Estimates only: a machine-learned model predicted what each named method would give, and no value below is a calculation or measurement. Some random noise has been added.

For Au(111)/PdCoO2(01-12) (delafossite type) with O at an areal density of 11.6 nm^-2 between film and substrate (remark: not checked against measurements), the relaxed work of separation (cost per unit area of detaching the film, with the impurity on the more favourable face) at the ML-predicted r²SCAN level of theory is 0.24 J m⁻².
Here the binding energy (positive if they attract) (between neutral defects) for the Vac_Ge-Nb_Ge associate in zinc-blende SiGe (F-43m, ordered alloy phase) is given by ML-predicted HSE06 as about 3.03 eV.
Here the binding energy (positive if they attract) (between neutral defects) for Te on Si's site next to interstitial Cu in diamond cubic Si (Fd-3m) is given by ML-predicted HSE06 as -0.2 eV.
With the ML-predicted r²SCAN functional, the segregation energy per atom (most stable interface position minus a position inside the semiconductor) for interstitial C at the Ge(110) face beneath a layer of Rh (remark: an idealized interface) works out to -1.9 eV.
With exchange and correlation described by ML-predicted HSE06, the binding energy of the complex (neutral defects, energy cost of separating the pair) for an interstitial W atom adjacent to a substitutional Hf atom in diamond cubic silicon (Fd-3m) is about 1.77 eV.
Modelling a vacancy of Si next to Mg on Si's site in diamond cubic Si (Fd-3m) with ML-predicted HSE06, one finds that the E_b (neutral pair from neutral constituents, positive = bound) is 2.53 eV.
Using ML-predicted HSE06, we find that the binding energy (positive if they attract) (between neutral defects) for Br on O's site next to interstitial Cu in cubic Sc2O3 (Ia-3) is 0.0 eV.
This section concerns Fe at an interstitial site at the interface of Sc2Pt (relaxed from COD 2106085) on Si(110) (remark: an idealized interface), whose segregation energy (final minus initial energy as the dopant leaves the semiconductor interior for the best interface site) in ML-predicted r²SCAN is -2.1 eV.
If ML-predicted HSE06 is used for interstitial Hf trapped by a vacancy with one Ga on neighbouring lattice sites in Si-I, the resulting neutral-interstitial binding energy is 3.3 eV.
With exchange and correlation described by ML-predicted HSE06, the E_bind for neutral defects (energy released on pairing) for H on the C site next to interstitial W (H_C–W_i) in 4H-silicon carbide is 5.3 eV.
